# Properties predicted by machine learning for possibly hypothetical materials (not calculations)

MgZn2Ir2Rh4O12 (P-1) was studied in ML-r2SCAN, where its strongest infrared line's intensity equals 2063 km/mol.

Within ML-r²SCAN+U+rVV10 and HSE06, orthorhombic Cs$_{2}$ZnH$_{4}$ (Pnma) is found to have a strongest infrared line's intensity of 1801 km/mol.

cubic Sr$_{2}$CaTeO$_{6}$ (Fm$\bar{3}$m) was studied in ML-r2SCAN, where its strongest infrared line's intensity equals 2174 km/mol.

Within ML-r²SCAN+rVV10 and r²SCAN, monoclinic LiFeGeSe$_{3}$ (C2/c) is found to have a strongest infrared line's intensity of 343 km/mol.

Within ML-r²SCAN+U and HSE06, orthorhombic Sc$_{2}$SiO$_{4}$ (Pnma) is found to have a strongest infrared line's intensity of 1244 km/mol.

tetragonal RuHfMg$_2$O$_6$ (I4/m) was studied in ML-PBEsol+U, where its strongest infrared line's intensity equals 3272 km/mol.

Within ML-r2SCAN, monoclinic CaBe$_{2}$S$_{3}$ (C2/m) is found to have a strongest infrared line's intensity of 729 km/mol.

RaZr2O5 (C2) was studied in ML-r2SCAN, where its strongest infrared line's intensity equals 1172 km/mol.

Within ML-r2SCAN, monoclinic Ca$_{3}$Zn$_{2}$Ge$_{2}$N$_{6}$ (C2/c) is found to have a strongest infrared line's intensity of 1594 km/mol.

Within ML-r2SCAN, triclinic Cs$_{3}$Rb$_{6}$Sn$_{3}$H$_{21}$Ir$_{2}$ (P$\bar{1}$) is found to have a strongest infrared line's intensity of 4418 km/mol.

monoclinic Cu$_{2}$InAlTe$_{2}$Se$_{2}$ (C2) was studied in ML-r²SCAN+rVV10 and r²SCAN, where its strongest infrared line's intensity equals 322 km/mol.

monoclinic AgPdF$_{4}$ (C2/m) was studied in ML-r²SCAN and HSE06, where its strongest infrared line's intensity equals 527 km/mol.

monoclinic Na$_{3}$LaTl$_{3}$TeCl$_{10}$ (P2$_{1}$/c) was studied in ML-r²SCAN+rVV10 and r²SCAN, where its strongest infrared line's intensity equals 490 km/mol.

Within ML-r²SCAN+rVV10 and r²SCAN, BaAu2CaSeS3 (P1) is found to have a strongest infrared line's intensity of 338 km/mol.

tetragonal Hf$_{2}$Ni$_{2}$GaBi (I$\bar{4}$2d) was studied in ML-r2SCAN, where its strongest infrared line's intensity equals 528 km/mol.

trigonal Mg$_{2}$B$_{2}$Se$_{5}$ (P$\bar{3}$m1) was studied in ML-r²SCAN+rVV10 and r²SCAN, where its strongest infrared line's intensity equals 2171 km/mol.